Surrogate-model predictions

According to ML-r2SCAN+rVV10, Nb6C5(11-1) covered by TmAu(100) has a work of separation of 3.37 J/m².
At the ML-r2SCAN+rVV10 level, Ho2O2Se(0001) covered by Pr(0001) (remark: this method failed a lab check: work of separation) shows a work of separation of 2.01 J/m².
At the ML-r2SCAN+rVV10 level, ferroelectric orthorhombic ZrO2(100) covered by HfSi2(010) (remark: this method failed a lab check: work of separation) shows a work of separation of 2.46 J/m².
At the ML-r2SCAN+rVV10 level, K3Bi(0001) covered by Cu2SnTe3(010) (remark: this method failed a lab check: work of separation) shows a work of separation of 0.84 J/m².
According to ML-r2SCAN+rVV10, P-6m2 TaN(11-20) on C2/m TaSb2(001) has a work of separation of 4.2 J/m².
At the ML-r2SCAN+rVV10 level, AuSn4(010) covered by YIr2(111) shows a work of separation of 3.13 J/m².
At the ML-r2SCAN+rVV10 level, CaZn2As2(0001) covered by NbIr(101) (remark: this method failed a lab check: work of separation) shows a work of separation of 2.03 J/m².
According to ML-r2SCAN+rVV10, AlP(100) covered by Au(100) (remark: this method failed a lab check: work of separation) has a work of separation of 1.8 J/m².